Formula	Method	Remark	Hole barrier from the first layer into the second [eV]
Si0.09375Ge0.90625/Si0.125Ge0.875 on Si0.03Ge0.97(001)	ML-HSE06 + SOC	this method failed a lab check	0.02
interface of Sn0.09375Ge0.90625 with Cd0.75Zn0.25S, pseudomorphic on Al0.9375Ga0.0625As(001)	ML-HSE06 + SOC	this method failed a lab check	2.09